ML estimates for possibly hypothetical materials

We ran ML-DFT-r2SCAN on a dilute Mo solute in Cr [Im-3m] and found that its heat of solution from its element is 0.59 eV.

We ran ML-r2SCAN+rVV10 with HSE06 band edges on the 1L-MoTe<sub>2</sub>/Ta<sub>2</sub>Se interface (remark: this method failed a lab check) and found that its electron barrier is 0.30 eV.

When Fm-3m LaTe(100) on P63/mmc Cr2AlC(0001) is calculated with ML-r2SCAN+rVV10 (remark: this method failed a lab check), the work of separation is 2.27 J/m².

When O-doped Al at 500 K is calculated with ML-DFT-r2SCAN, the free energy of segregation to grain boundaries is -0.34 eV.